These calculated values have been blurred a little, so none is exact

compound, space group, case, functional, remark, result
low quartz (SiO2), -, (F_O + Mg_Si) complex, approximate DFT-HSE06, the host may rearrange around F_O–Mg_Si(+1); the host may rearrange around Mg_Si(0), "binding energy of the complex (F_O (q = +1) + Mg_Si (q = 0) ⇌ (F_O-Mg_Si) (q = +1), positive if bound) 2.11 eV"
Si, -, (Li_i + O_i) complex, approximate DFT-HSE06, -, "binding energy of the complex (Li_i (q = +1) + O_i (q = 0) ⇌ (Li_i-O_i) (q = +1), positive if bound) 0.16 eV"
zinc oxide ZnO, -, (Cl_O + Ga_Zn) complex, approximate DFT-HSE06, -, "binding energy of the complex (neutral pair from neutral constituents, positive if bound) -1.45 eV"
tetragonal rutile SnO2, -, (Ga_Sn + Ga_Sn) complex, approximate DFT-HSE06, the host may rearrange around Ga_Sn–Ga_Sn(+1), "binding energy of the complex (Fermi energy at the valence band edge, positive if bound) -0.33 eV"
monoclinic ZrO2, "P21/c, #14", (La_Zr + H_i) complex, approximate DFT-HSE06, -, "binding energy of the complex (La_Zr (q = -1) + H_i (q = -1) ⇌ (La_Zr-H_i) (q = -2), positive if bound) 0.28 eV"
wurtzite GaN, P63mc, Li on Ga's site next to Mg on Ga's site, approximate DFT-HSE06, the host may rearrange around Li_Ga–Mg_Ga(+1), "binding energy of the complex (Li_Ga (q = +1) + Mg_Ga (q = 0) ⇌ (Li_Ga-Mg_Ga) (q = +1), positive if bound) 0.86 eV"
zircon (ZrSiO4), -, (P_Si + Y_Zr) complex, approximate DFT-HSE06, -, "binding energy of the complex (P_Si (q = +1) + Y_Zr (q = 0) ⇌ (P_Si-Y_Zr) (q = +1), positive if bound) 0.29 eV"
cubic diamond (C), -, (Al_C + B_C) complex, approximate DFT-HSE06, -, "binding energy of the complex (Al_C (q = 0) + B_C (q = -1) ⇌ (Al_C-B_C) (q = -1), positive if bound) 0.01 eV"